Q: What does ML-GGA-PBEsol give for Fe1 Rh1 Ta4 (space group P4/mcc)?
A: The intrinsic resistivity at 300 K is 104 μΩ cm.

Q: What does ML-GGA-PBEsol give for Eu2Y6N7 (space group R-3m)?
A: The intrinsic resistivity at 300 K is 49 μΩ cm.

Q: What does ML-r²SCAN give for BaSr2Si3Pd9 (space group P4mm)?
A: The intrinsic resistivity at 300 K is 19.3 μΩ cm.

Q: What does ML-GGA-PBEsol give for C3 Hf2 Zr1 (space group P-3m1)?
A: The intrinsic resistivity at 300 K is 12.9 μΩ cm.

Q: What does ML-r²SCAN give for C3 Hf4 N1 (space group R-3m)?
A: The intrinsic resistivity at 300 K is 12.7 μΩ cm.

Q: What does ML-PBEsol with spin–orbit coupling give for Sc1 Sn2 (space group I41/amd)?
A: The intrinsic resistivity at 300 K is 29.0 μΩ cm.

Task: estimate the ML-r²SCAN result for C8 Ce1 Pu3 Zr4 (space group P4/mmm).
Answer: intrinsic resistivity at 300 K 75 μΩ cm

Task: estimate the ML-r²SCAN result for B3 Nb2 (space group Cmcm).
Answer: intrinsic resistivity at 300 K 12.6 μΩ cm

Q: What does ML-r²SCAN give for DyZnGe (space group P-6m2)?
A: The intrinsic resistivity at 300 K is 29.2 μΩ cm.

Task: estimate the ML-r²SCAN result for TbBe2Ag3Pt18Rh6 (space group Cmmm).
Answer: intrinsic resistivity at 300 K 28.1 μΩ cm

Q: What does ML-r²SCAN give for Fe2 Ga1 La7 (space group P4/mbm)?
A: The intrinsic resistivity at 300 K is 258 μΩ cm.

Q: What does ML-r²SCAN give for PrSn2B2 (space group I4/mmm)?
A: The intrinsic resistivity at 300 K is 19.1 μΩ cm.

Q: What does ML-r²SCAN give for Pt3 Ru1 (space group P63/mmc)?
A: The intrinsic resistivity at 300 K is 29.4 μΩ cm.

Q: What does ML-r²SCAN give for Rh4SnSb (space group Pmc21)?
A: The intrinsic resistivity at 300 K is 75 μΩ cm.

Q: What does ML-r²SCAN give for Si4 Tb3 Tl1 (space group Cmcm)?
A: The intrinsic resistivity at 300 K is 36.9 μΩ cm.

Task: estimate the ML-r²SCAN result for LiPd2P2 (space group I4/mmm).
Answer: intrinsic resistivity at 300 K 24.6 μΩ cm

Task: estimate the ML-r²SCAN result for Ga2 Si2 Y3 (space group Immm).
Answer: intrinsic resistivity at 300 K 39.6 μΩ cm

Q: What does ML-GGA-PBEsol give for Ca7P4 (space group C2/m)?
A: The intrinsic resistivity at 300 K is 100 μΩ cm.

Task: estimate the ML-r²SCAN result for Cu2 Ge5 Ni3 Sc3 Ta2 (space group P63/mmc).
Answer: intrinsic resistivity at 300 K 62 μΩ cm

Task: estimate the ML-r²SCAN result for Sc2Be12CrFe7 (space group P3).
Answer: intrinsic resistivity at 300 K 51 μΩ cm

Task: estimate the ML-r²SCAN result for Al4 Hf1 Sc5 (space group P4/mmm).
Answer: intrinsic resistivity at 300 K 37.0 μΩ cm

Task: estimate the ML-r²SCAN result for Fe2 Ga2 O1 (space group Pnma).
Answer: intrinsic resistivity at 300 K 64 μΩ cm

Q: What does ML-r²SCAN give for Y4As3Se (space group I4/mmm)?
A: The intrinsic resistivity at 300 K is 18.2 μΩ cm.

Q: What does ML-r²SCAN give for Ge2 Mn1 (space group Fddd)?
A: The intrinsic resistivity at 300 K is 65 μΩ cm.

Task: estimate the ML-r²SCAN result for B6 Pd8 Sc3 (space group Fmmm).
Answer: intrinsic resistivity at 300 K 73 μΩ cm

Q: What does ML-r²SCAN give for Cu3S2 (space group R-3m)?
A: The intrinsic resistivity at 300 K is 35.2 μΩ cm.

Q: What does ML-GGA-PBEsol give for Ir1 Lu6 S5 (space group C2/m)?
A: The intrinsic resistivity at 300 K is 93 μΩ cm.

Task: estimate the ML-PBEsol with spin–orbit coupling result for Al1 Pr1 Pt1 (space group Pnma).
Answer: intrinsic resistivity at 300 K 67 μΩ cm

Q: What does ML-r²SCAN give for Ce3 Cs3 S8 Sn1 (space group R-3m)?
A: The intrinsic resistivity at 300 K is 100 μΩ cm.

Task: estimate the ML-GGA-PBEsol result for Ir3 W1 (space group P63/mmc).
Answer: intrinsic resistivity at 300 K 16.6 μΩ cm

Task: estimate the ML-PBEsol with spin–orbit coupling result for Bi1 C1 Ni3 (space group Pm-3m).
Answer: intrinsic resistivity at 300 K 42.0 μΩ cm

Task: estimate the ML-PBEsol with spin–orbit coupling result for MnZnSn2 (space group P4/nmm).
Answer: intrinsic resistivity at 300 K 36.1 μΩ cm